Properties predicted by machine learning (not simulated directly)

Calculations on MgIr2 on AlGaN2(10-10) with ML-r2SCAN yield a specific interfacial energy of 1.61 J/m^2. With ML-r2SCAN, we obtain for the PdSb2/c-BN(110) contact a specific interfacial energy of 3.82 J/m^2. Calculations on TiSb2 on ZnSe(001) with ML-r2SCAN yield a specific interfacial energy of 0.65 J/m^2. Calculations on the SrGe/β-Ga2O3(100) contact with ML-r2SCAN yield a specific interfacial energy of -2.47 J/m^2.